Approximate values: calculated results with some random noise added.

Here the valence offset (film less substrate) for a 4H SiC(11-20)/cubic In2O3(100) stack is given by approximate r²SCAN+rVV10 with HSE06 band edges as about 2.16 eV.
Q: What is the approximate r²SCAN+rVV10 unrelaxed work of separation for monolayer WSSe (Se side down) on PtTe? A: about 0.21 J/m².
Applied to the boron impurity occupying silicon site 2 in plane 4, surrounded by 4 Si, at an amorphous Ti0.50Si0.50 contact on silicon (sample 5), approximate HSE06 + spin-orbit coupling gives the segregation energy from the bulk as -0.95 eV.
Result for the Y(Ti)-N(O) associate in anatase (titanium dioxide), approximate HSE06 level, binding energy (positive if they attract) (Fermi level at the conduction band's bottom): about -0.72 eV.
Next is an orthorhombic Bi2TeO6(010)/tetragonal ZrO2(100) stack, where approximate r²SCAN+rVV10 with HSE06 band edges puts the conduction offset (film less substrate) at about -1.82 eV.
The approximate r2SCAN prediction for the energy relative to the main interface site (in place of Ge, in the first atomic layer of Ge) of nitrogen occupying the germanium site at the interface of GaAs grown on (110)-oriented germanium (areal density 1.46 × 10¹⁴ cm⁻²) is about -0.04 eV.
